Rough figures, taken from calculations and perturbed at random.

System: O-vacancy-assisted migration of O-site F in zircon-type ZrSiO4 (triply positive) (remark: The r2SCAN search in 324 sites also met a path whose top is at only about 2.3 eV); functional: approximate HSE06; highest saddle-point energy for solute jumps: about 2.93 eV.
Based on approximate PBE0, the binding energy for Al_{Ga}[0] + Ga_{i}[3+] → (Al_{Ga}-Ga_{i})[3+] (isolated defects minus complex) for the Al–Ga complex (Al_{Ga}–Ga_{i}) in beta-Ga2O3 is estimated at about 0.00 eV.
The VBO (In2Se3-tet − BN) for a boron nitride/In2Se3-tet heterobilayer (remark: this method failed a lab check: barrier for holes), according to approximate r²SCAN+rVV10 with HSE06 band edges, is 0.7 eV.
The short answer is that the approximate r²SCAN energy for As-site substitution in the GaAs interior with respect to the main interfacial site for sulfur sitting on arsenic or phosphorus sites where the In0.5Ga0.5P layer meets the underlying GaAs(001) (1.56 x 10^14 cm^-2) is about 0.2 eV.
As for the Cu Σ9(114) GB with interstitial S at site 1, the segregation energy per defect with approximate r²SCAN comes out at about -0.08 eV.
Our approximate HSE06 + spin-orbit coupling estimate of the ΔSBH for electrons for Al for Ge in plane 4 (site 3, with 1 Ge and 3 Si as neighbours) at a contact of amorphous Ti0.50(Si,Ge)0.50 on Si0.5Ge0.5, sample 4 is about 0.58 eV.
Note that the approximate r²SCAN+rVV10 with HSE06 band edges VBO (ZrSiO4 − TlI) for the zirconium silicate (110)/thallium iodide (010) interface is about -3.2 eV.
Q: What is the approximate r²SCAN segregation energy from bulk Ge for substitutional Sb on Ge or Si sites at the Ge/Si(111) interface (1.95 x 10^14 cm^-2)? A: about -0.12 eV.
In the case of the hexagonal zinc sulfide (10-10) [4H polytype]/Zr2N2S(10-10) interface, the CBO (ZnS − Zr2N2S) from approximate r²SCAN+rVV10 with HSE06 band edges is 1.1 eV.
What does approximate r²SCAN (VASP, relaxed, force limit: 0.01) give for the segregation energy relative to the bulk of Al substituting for Si in plane 4 (site 1, 4 Si neighbors) at the a-Mo0.33Si0.67/Si interface, sample 3? about -0.06 eV.
